# Surrogate-model predictions

ML-r²SCAN+rVV10 run on amorphous B69Ge13As10Te8 oxide (remark: a learned potential made the glass) finished: ΔE_form = -2.2 eV atom⁻¹
ML-r²SCAN+rVV10 run on amorphous Nb₁₃Te₄₀Se₃₅S₁₂ (remark: a learned potential made the glass) finished: ΔE_form = -0.2 eV atom⁻¹
ML-r²SCAN+rVV10 run on amorphous Si₂₀Te₅₆S₂₄ (remark: a learned potential made the glass) finished: ΔE_form = -0.2 eV atom⁻¹
ML-r²SCAN run on amorphous Ga₃₃B₂₆Fe₂₄C₁₇ (remark: a learned potential made the glass) finished: ΔE_form = 0.2 eV atom⁻¹
ML-r²SCAN+rVV10 run on amorphous 59.8TeO₂-14.9Bi₂O₃-25.3PbO (mol%) (remark: a learned potential made the glass) finished: ΔE_form = -1.2 eV atom⁻¹
ML-r²SCAN+rVV10 run on amorphous Zr62Ca38 oxynitride with 50% N (remark: a learned potential made the glass) finished: ΔE_form = -2.5 eV atom⁻¹
ML-r²SCAN+rVV10 run on amorphous 25Ga₂O₃-38.7ZnO-36.2SiO₂ (mol%) (remark: a learned potential made the glass) finished: ΔE_form = -2.2 eV atom⁻¹
ML-r²SCAN+rVV10 run on amorphous Si₀.₄Al₀.₃Zr₀.₂₆Y₀.₀₄O₀.₇₆₇N₀.₇₀₈ (remark: a learned potential made the glass) finished: ΔE_form = -2.3 eV atom⁻¹
ML-r²SCAN run on amorphous Fe62Ge15Ga18Zr5 (remark: a learned potential made the glass) finished: ΔE_form = 0.0 eV atom⁻¹
ML-r²SCAN+rVV10 run on amorphous Si₉As₂Mg₃₉Ge₅₀ (remark: a learned potential made the glass) finished: ΔE_form = 0.0 eV atom⁻¹
ML-r²SCAN+rVV10 run on amorphous In₃₇Sb₇S₃₄Te₂₂ (remark: a learned potential made the glass) finished: ΔE_form = -0.4 eV atom⁻¹
ML-r²SCAN+rVV10 run on amorphous 61.7ZrO₂-31.9TiO₂-6.4Bi₂O₃ (mol%) (remark: a learned potential made the glass) finished: ΔE_form = -3.3 eV atom⁻¹
ML-r²SCAN+rVV10 run on amorphous La₀.₉₅Hf₀.₀₅O₁.₁₄₇N₀.₂₅₂ (remark: a learned potential made the glass) finished: ΔE_form = -3.2 eV atom⁻¹
ML-r²SCAN+rVV10 run on amorphous Al67Si19B14 oxide (remark: a learned potential made the glass) finished: ΔE_form = -3.0 eV atom⁻¹
ML-r²SCAN run on amorphous B36Mo47W17 (remark: a learned potential made the glass) finished: ΔE_form = 0.0 eV atom⁻¹
ML-r²SCAN run on Fe₈₂Nb₈Ta₁₀ glass (remark: a learned potential made the glass) finished: ΔE_form = 0.1 eV atom⁻¹
ML-r²SCAN+rVV10 run on amorphous Hf₀.₆₂Lu₀.₃₈O₀.₇₂₄N₀.₇₂₄ (remark: a learned potential made the glass) finished: ΔE_form = -2.7 eV atom⁻¹
ML-r²SCAN+rVV10 run on amorphous 68TeO₂·32HfO₂ (remark: a learned potential made the glass) finished: ΔE_form = -1.9 eV atom⁻¹
ML-r²SCAN+rVV10 run on amorphous In₁₉Ge₃₃Te₄₈ (remark: a learned potential made the glass) finished: ΔE_form = -0.1 eV atom⁻¹
ML-r²SCAN+rVV10 run on amorphous Si₀.₄₄Al₀.₃₆Y₀.₂O₀.₀₅₈N₁.₁₀₈ (remark: a learned potential made the glass) finished: ΔE_form = -1.4 eV atom⁻¹
ML-r²SCAN+rVV10 run on As₂₆P₄Sc₇₀ glass (remark: a learned potential made the glass) finished: ΔE_form = -0.9 eV atom⁻¹
ML-r²SCAN+rVV10 run on amorphous 61.3Bi₂O₃-19.4SiO₂-19.4ZrO₂ (mol%) (remark: a learned potential made the glass) finished: ΔE_form = -1.9 eV atom⁻¹
ML-r²SCAN+rVV10 run on amorphous Si₀.₄₅Al₀.₃₅Hf₀.₂O₀.₉₃₂N₀.₅₉₆ (remark: a learned potential made the glass) finished: ΔE_form = -2.4 eV atom⁻¹
ML-r²SCAN run on Ni₃₈Co₄₆Nb₁₆ glass (remark: a learned potential made the glass) finished: ΔE_form = 0.0 eV atom⁻¹